# Neural-network predictions for possibly hypothetical materials (not first-principles results)

Compound, Space group, Case, Method, Surface energy γ [J/m^2]
silver copper zirconium sulfide AgCuZrS3, C2/m, (2 0 -1) facet, ML-r2SCAN+rVV10, 0.44
RbHg2Cl5, P21/m, (100) surface, ML-r2SCAN+rVV10, 0.21
O12Si5Zn2, C2, (1 0 0) facet, ML-r²SCAN, 1.09
potassium bismuth neptunium sulfide K3Bi3NpS8, R-3m, (0001) facet, ML-r2SCAN+rVV10, 0.42
LuOsPd, Pnma, (212) surface, ML-r²SCAN, 1.84
chromium titanium sulfide Cr2TiS6, C2/m, (0 1 0) facet, ML-r2SCAN+rVV10, 0.41
intermetallic Ta2MnCo9, P4/mmm, (0 0 1) facet, ML-r²SCAN, 2.53
zirconium copper germanide ZrCuGe2, P4/nmm, (1 0 1) facet, ML-r²SCAN, 1.60
lanthanum protactinium tantalum nitride La3PaTa2N6, P-6m2, (21-31) facet, ML-LDA, 1.70
Cl2NbSSe, P-1, (-2 2 1) facet, ML-r2SCAN+rVV10, 0.24
copper palladium oxide CuPdO2, I4122, (1 1 2) facet, ML-r²SCAN, 1.37
intermetallic La2Mg6Ag, C2/m, (1 1 -1) facet, ML-PBEsol, 0.90